Output of a DFT surrogate for real and hypothetical materials (not calculations)

crystal  space group  theory  result
Cu2ScZn9  #191  ML-r2SCAN  cohesive energy 2.21 eV/atom
Bi2Ca4P  #122  ML-r²SCAN+rVV10  density 4.92 g/cm³